Values estimated by a neural network for real and hypothetical materials

- TiHf<sub>8</sub>W<sub>4</sub> in I4/mmm: ML-r2SCAN plasma frequency 3.30 eV
- Ti2Co4Al3 in P-3m1: ML-r2SCAN plasma frequency 2.54 eV
- In3Mn2Sn2N3 in C2/m: ML-r2SCAN plasma frequency 3.53 eV
- Pt<sub>3</sub>Sb<sub>2</sub>Al in I4/mmm: ML-r2SCAN plasma frequency 5.83 eV